Surrogate-model predictions

Y(0001)/V-terminated V3Si(001) (A15 structure) interface by ML-estimated r²SCAN+rVV10 (remark: this method has passed no lab check, and failed one on pairs that react) -> ideal work of separation 3.06 J/m2
hexagonal YSi2(10-11) covered by LaPd3(111) by ML-estimated r²SCAN+rVV10 -> ideal work of separation 2.47 J/m2